Estimates for ideal, clean interfaces

## orthorhombic YGe(010) on Cu3Au-type VIr$_3$(100)
ML-r²SCAN+rVV10 results
work of separation: 4 J/m²

## hexagonal Hf$_5$Al$_3$N(10-10) on ilmenite-type calcium stannate (10-14)
ML-r²SCAN+rVV10 results
remark: this method failed a lab check: work of separation
work of separation: 2.4 J/m²

## fcc copper(110) on t-ZrO$_2$(100)
ML-r²SCAN+rVV10 results
remark: this method failed a lab check: work of separation
work of separation: 1.9 J/m²

## silicon carbide (110) [F-43m] on orthorhombic CaNb$_2$O$_4$(010)
ML-r²SCAN+rVV10 results
work of separation: 1.3 J/m²